Properties predicted by machine learning for materials that may not exist

We ran ML-r²SCAN on VGe9Bi2 [P4/mmm, tetragonal] and found that its compression modulus is 63 GPa. We ran ML-r²SCAN on Ba3SrZn8 [P3m1, trigonal] and found that its compression modulus is 36.1 GPa.